Surrogate-model predictions

* cubic NdMg2(110)/orthorhombic LaOS(201) junction: ML-r2SCAN+rVV10 (remark: this method failed a lab check: work of separation) work of separation (WoS) 2.06 J m-2
* cubic V(110)/cubic ZrRh3(111) junction: ML-r2SCAN+rVV10 work of separation (WoS) 5.72 J m-2